Learned estimates of DFT results for possibly hypothetical materials (not first-principles results)

[ML-r²SCAN+rVV10 with HSE06 band edges] ScYSe3 (#12), carbon-for-selenium substitution (C_{Se}), in the growth regime where the defect forms most readily (remark: further charges may be stable): ΔHf (EF = E_VBM + Eg/2) = 3.6 eV
[an ML model of the study of a defect (r²SCAN, against HSE06's band edges)] GaMgON (#29), palladium in an interstitial position (Pd_{i}) (remark: further charges may be stable): formation energy of the defect with the Fermi level at mid-gap, under growth conditions that favour it = 5.8 eV
[ML-r²SCAN with HSE06 band edges] ZrBi2CdO6 (#146), molybdenum-for-zirconium substitution (Mo_{Zr}), in the growth regime where the defect forms most readily (remark: further charges may be stable): ΔHf (EF = E_VBM + Eg/2) = 0.2 eV
[ML-r²SCAN with HSE06 band edges] LiAlSi2O6 (C2/c), interstitial H, in the growth that favours it most (remark: further charges may be stable): ΔHf (EF = E_VBM + Eg/2) = 1.6 eV
[ML-r²SCAN with HSE06 band edges] Al3BaLiN4 (#8), vacancy on the nitrogen sublattice (V_{N}), in the growth regime where the defect forms most readily (remark: further charges may be stable): ΔHf (EF = E_VBM + Eg/2) = 1.0 eV
[ML-r²SCAN with HSE06 band edges] topaz-type Al2GeO4F2, nitrogen-for-oxygen substitution (N_{O}), in the growth regime where the defect forms most readily (remark: further charges may be stable): ΔHf (EF = E_VBM + Eg/2) = 2.9 eV
[ML-r²SCAN with HSE06 band edges] ordered Ba0.8Sr0.2O (#87), nitrogen-for-oxygen substitution (N_{O}), in the growth regime where the defect forms most readily (remark: further charges may be stable): ΔHf (EF = E_VBM + Eg/2) = 1.1 eV
[ML-r²SCAN+rVV10 with HSE06 band edges] Bi4In2Te9 (P-3c1), Cd on Bi's site, in the growth that favours it most (remark: further charges may be stable): ΔHf (EF = E_VBM + Eg/2) = 0.2 eV